Estimates from a network trained on simulations

We ran ML-r²SCAN+rVV10 with HSE06 band edges on Fm-3m K2O(110) on P-4m2 AlGaAs2(112) [zincblende (110)] and found that its valence-band edge of K2O above that of AlGaAs2 is -1.13 eV.
When Ag6 Ir7 Tm4 [#189] is calculated with ML-DFT (r2SCAN), the resistivity ρ at 300 K is 42.2 μΩ·cm.
When Na3 Pr1 Sb2 [#15] is calculated with ML-r²SCAN+rVV10, the formation enthalpy is -0.83 eV/atom.
When Ce_Zn in Be3 Se4 Zn1 [#215] is calculated with ML-r²SCAN with HSE06 band edges (remark: further charges may be stable), the ε(+/0) − E_v is 3.05 eV.
We ran ML-DFT (r2SCAN) on Al in dilute solid solution in In [#139] and found that its impurity solution energy relative to its pure element is 0.55 eV.
When B8 Ba4 Ga2 I3 N18 Na1 [#102] is calculated with ML-DFT (r2SCAN), the hole mass is 1.34 m_0.
When B8 Hf2 In5 Li1 O24 [#2] is calculated with ML-DFT (r2SCAN), the electronic part of the relative permittivity at the r²SCAN level is 3.43.
When the (101) surface of Tl3NaCl6 [P42/m] (from the bulk band edges) is calculated with ML-hybrid DFT (HSE06), the VBM depth below vacuum is 7.19 eV.
We ran ML-DFT (PBEsol) on a Cl1 Na1 Rh1 Sb1(112) slab [#129] and found that its vacuum work function is 3.83 eV.
When tetragonal TlInSe2(100) contacted by hexagonal C(0001), fit 3 is calculated with ML-r²SCAN+rVV10 with HSE06 band edges (remark: this method failed a lab check), the Schottky barrier to the conduction band is -0.08 eV.
When Cd1 Mg1 P4 Si2 [#82] is calculated with ML-DFT (r2SCAN), the static k value is 11.0.
We ran ML-DFT (r2SCAN) on a solid solution of tin in aluminum at a temperature of 550 K and found that its free energy of solute segregation to grain boundaries is -0.67 eV.
When non-crystalline 63SiO2-28.8Al2O3-8.2Sc2O3 (mol%) is calculated with an ML model of a learned potential, the mass per unit volume is 2.61 g/cm3.
When Ni_Hg in Hg4 Mg3 Te3 [#218] is calculated with ML-r²SCAN+rVV10 with HSE06 band edges (remark: further charges may be stable), the ε(0/−) − E_v is 0.67 eV.
When Cl1 Mn1 O4 Tc1 [#12] is calculated with ML-r²SCAN+U, the shear elastic modulus is 13.2 GPa.
We ran ML-r²SCAN+rVV10 with HSE06 band edges on 1L-Sb2Te3 contacted by HfTe2 (remark: this method failed a lab check) and found that its Schottky barrier to the conduction band is 0.36 eV.
When Bi3 Ni3 Ti2 [#11] is calculated with ML-r²SCAN+rVV10, the estimated bandgap is 0.00 eV.
When the SrHfO3/PbZr0.5Hf0.5O3 heterojunction on SrTiO3(001) is calculated with an ML model of a dielectric-dependent hybrid + SOC (remark: this method failed a lab check), the conduction-band edge of PbZr0.5Hf0.5O3 above that of SrHfO3 is -2.07 eV.
When the Be_P–P_Be double antisite in Be1 Ga1 P1 Se1 [#160] (charge: 0) is calculated with ML-r²SCAN+rVV10, the ΔE for site exchange of a nearby atom pair is 3.21 eV.
When tetragonal Ba2PbO4(110) contacted by hexagonal Hf3Al3C5(0001), fit 3 is calculated with ML-r²SCAN+rVV10 with HSE06 band edges (remark: this method failed a lab check), the Schottky barrier to the conduction band is -0.05 eV.
When K4 Te4 Zr1 [#14] is calculated with ML-DFT (r2SCAN), the static k value is 7.1.
When CoGa on GaN(10-10) is calculated with ML-DFT (r2SCAN), the interface energy is 1.43 J m⁻².
We ran ML-DFT (r2SCAN) on Cd3 S2 Se1 [#9] (temperature: 300) and found that its directionally averaged lattice thermal conductivity κ_l at 300 K for a monoisotopic composition (Peierls–Boltzmann equation, r2SCAN) is 6.9 W/m-K.
When amorphous Sn33In29Zn25Ga13 oxide is calculated with ML-DFT (r2SCAN) (remark: a learned potential made the glass), the low-frequency dielectric constant is 14.8.